Machine-learning estimates, not calculations

Within estimated HSE06, a complex of Ti substituting for Hf and a H atom at an interstitial site in monoclinic HfO2 [P21/c] is found to have a binding energy of the complex formed via Ti_Hf(-1) + H_i(-1) → Ti_Hf–H_i(-2) of -0.1 eV.